Estimated by a model fitted to DFT

beta-gallium sesquioxide (space group C2/m), Hf_Ga-N_i pair by surrogate HSE06 => binding energy of the complex (Fermi energy at the conduction band edge, energy cost of separating the pair) 1.04 eV
β-Si3N4 (space group P63/m), Be on Si's site next to interstitial Cr by estimated HSE06 => binding energy of the complex (Be_Si′ + Cr_i•• -> (Be_Si-Cr_i)•, energy cost of separating the pair) 3.33 eV
germanium-I, Ga_Ge-O_i pair by surrogate HSE06 => binding energy of the complex (Ga_Ge′ + O_i× -> (Ga_Ge-O_i)′, energy cost of separating the pair) 0.12 eV
α-aluminum(III) oxide, Hf_Al-N_i pair by ML-estimated HSE06 => binding energy of the complex (Hf_Al• + N_i× -> (Hf_Al-N_i)•, energy cost of separating the pair) 0.54 eV
monoclinic zirconium(IV) oxide, Nb_Zr-Cl_i pair by estimated HSE06 => binding energy of the complex (Nb_Zr• + Cl_i• -> (Nb_Zr-Cl_i)••, energy cost of separating the pair) -0.08 eV
zinc-blende gallium monophosphide, Na_Ga-Si_Ga pair by estimated HSE06 => binding energy of the complex (neutral pair from neutral constituents, energy cost of separating the pair) 2.65 eV
4H-SiC (space group P63mc), Cd on C's site next to P on C's site by surrogate HSE06 => binding energy of the complex (Cd_C× + P_C• -> (Cd_C-P_C)•, energy cost of separating the pair) 0.21 eV
cubic boron nitride, F_N-Sc_B pair by ML-predicted HSE06 => binding energy of the complex (Fermi energy at the valence band edge, energy cost of separating the pair) 1.26 eV
tetragonal SrTiO3 (space group I4/mcm), As on Ti's site next to B on Ti's site by ML-HSE06 => binding energy of the complex (Fermi energy at the conduction band edge, energy cost of separating the pair) 0.15 eV
low quartz (silicon(IV) oxide), Cd_Si-H_i pair by ML-estimated HSE06 => binding energy of the complex (Cd_Si′′ + H_i• -> (Cd_Si-H_i)′, energy cost of separating the pair) 3.45 eV
wurtzite gallium mononitride, As_N-Se_N pair by surrogate HSE06 => binding energy of the complex (neutral pair from neutral constituents, energy cost of separating the pair) 0 eV
hexagonal lanthanum sesquioxide, Zn_La-Na_i pair by ML-predicted HSE06 => binding energy of the complex (Zn_La• + Na_i• -> (Zn_La-Na_i)••, energy cost of separating the pair) 0.54 eV
ceria (ceric oxide), Si_Ce-Mn_i pair by surrogate HSE06 => binding energy of the complex (Si_Ce× + Mn_i′ -> (Si_Ce-Mn_i)′, energy cost of separating the pair) 1.23 eV
diamond (carbon), Mg_C-N_i pair by ML-predicted HSE06 => binding energy of the complex (Mg_C′′ + N_i× -> (Mg_C-N_i)′′, energy cost of separating the pair) 1.37 eV
bixbyite diindium trioxide, As_In-Be_In pair by ML-predicted HSE06 => binding energy of the complex (neutral pair from neutral constituents, energy cost of separating the pair) 1.92 eV
2H-aluminium nitride, Mo_Al-Zr_Al pair by ML-estimated HSE06 => binding energy of the complex (Mo_Al× + Zr_Al× -> (Mo_Al-Zr_Al)×, energy cost of separating the pair) 1.11 eV
zinc-blende GaAs (space group F-43m), Si on As's site next to Zr on Ga's site by ML-predicted HSE06 => binding energy of the complex (Fermi energy at the valence band edge, energy cost of separating the pair) 0.4 eV
m-hafnium(IV) oxide, Nb_Hf-W_Hf pair by surrogate HSE06 => binding energy of the complex (Nb_Hf• + W_Hf× -> (Nb_Hf-W_Hf)•, energy cost of separating the pair) 0.05 eV
cubic scandium sesquioxide, Al_Sc-As_O pair by ML-estimated HSE06 => binding energy of the complex (Al_Sc× + As_O••• -> (Al_Sc-As_O)•••, energy cost of separating the pair) 1.71 eV
rock-salt magnesium monoxide, B_Mg-Cl_i pair by estimated HSE06 => binding energy of the complex (B_Mg′ + Cl_i′ -> (B_Mg-Cl_i)′′, energy cost of separating the pair) 1.95 eV
zinc-blende ZnS, Nb_Zn-Ni_i pair by estimated HSE06 => binding energy of the complex (Fermi energy at the conduction band edge, energy cost of separating the pair) 0.46 eV
ordered Hf0.5Zr0.5O2 (space group Pc), Y_Hf-Li_i pair, an ordered alloy by ML-predicted HSE06 => binding energy of the complex (neutral pair from neutral constituents, energy cost of separating the pair) 4.9 eV
rutile SnO2 (space group P42/mnm), interstitial Co next to interstitial F by ML-estimated HSE06 => binding energy of the complex (Co_i•• + F_i′ -> (Co_i-F_i)•, energy cost of separating the pair) 1.17 eV
zinc-blende indium monophosphide (space group F-43m), Be_In-F_P pair by ML-HSE06 => binding energy of the complex (Be_In′ + F_P•• -> (Be_In-F_P)•, energy cost of separating the pair) 1.13 eV